CaAu2 (I4/mmm), (101) surface
functional: ML-RPBE
energy of nitrogen adsorption with the revised Perdew–Burke–Ernzerhof (RPBE) functional: 1.73 eV

silver iron oxide (R-3m), (01-12) slab
functional: an ML model of the study of adsorption in HSE06 (starting from r2SCAN+rVV10's structures)
E_ads of CO (HSE06): -0.16 eV

Fe2Ge3 (R-3c), (11-26) slab
functional: ML-DFT (r2SCAN)
energy of sulfur adsorption with the regularized-restored SCAN (r²SCAN) functional: -1.12 eV

Fe2Pt3 (I4/mmm), (105) surface
functional: ML-DFT (r2SCAN)
energy of hydrogen adsorption with the regularized-restored SCAN (r²SCAN) functional: -0.55 eV

PrAl4Ge2 (Cmmm), (1 5 1) slab
functional: ML-RPBE
DFT-RPBE HCOO adsorption energy: -2.18 eV

SrCo2In5 (Immm), (0 5 1) slab
functional: an ML model of the study of adsorption in HSE06 (starting from r2SCAN's structures)
hybrid-DFT (HSE06) adsorption energy for *F: -1.31 eV

ThPt2CdBi2 (I-42d), (001) surface
functional: an ML model of the study of adsorption in HSE06+D4 (starting from r2SCAN's structures)
ΔE_ads of N (HSE06-D4): 0.67 eV

Ta4BTe5 (C2/m), (2 0 1) slab
functional: an ML model of the study of adsorption in HSE06+D4 (starting from r2SCAN+rVV10's structures)
ΔE_ads of S (HSE06-D4): -0.50 eV